Machine-learning estimates, not calculations

Formula	Functional	Remark	Work of separation [J m-2]
Gd₂BiO₂(001) [I4/mmm] on top of potassium iodide (110) [Fm3̄m]	estimated r2SCAN+rVV10	this method failed a lab check: work of separation	0.78
Pm-3m Ni3Si(110) on P-3m1 SrMg2Sb2(10-11)	estimated r2SCAN+rVV10	this method failed a lab check: work of separation	2.08
praseodymium oxytelluride (101) [I4/mmm] on top of tin selenide (100) [Pnma]	estimated r2SCAN+rVV10	-	0.57
molybdenum disilicide (101) [I4/mmm] on top of indium(101) [I4/mmm]	estimated r2SCAN+rVV10	-	1.67
zircon-structured zirconium silicate (101) with a CuZn(110) overlayer	estimated r2SCAN+rVV10	this method failed a lab check: a work of adhesion's change between two substrates	1.19
manganese aluminum (001) [P4/mmm] on top of ZrW₂(100) [Fd3̄m]	estimated r2SCAN+rVV10	-	4.71
P-6m2 WC(10-10) on P42/mnm SnO2(101)	estimated r2SCAN+rVV10	this method failed a lab check: work of separation	2.15
rock salt-structured hafnium nitride (110) with a cobalt aluminide (110) overlayer	estimated r2SCAN+rVV10	this method has passed no lab check, and failed one on pairs that react	3.45
YZn(100) [Pm3̄m] on top of potassium iodide (100) [Fm3̄m]	estimated r2SCAN+rVV10	this method failed a lab check: work of separation	0.37
fluorite-structured nickel disilicide (110) with a lanthanum(001) overlayer	estimated r2SCAN+rVV10	this method has passed no lab check, and failed one on pairs that react	2.75
ZrRh₃(100) [Pm3̄m] on top of copper dialuminide (211) [I4/mcm]	estimated r2SCAN+rVV10	-	5.09
zinc germanium nitride (010) [Pna2₁] on top of yttrium tantalate (001) [P2/c]	estimated r2SCAN+rVV10	-	2.38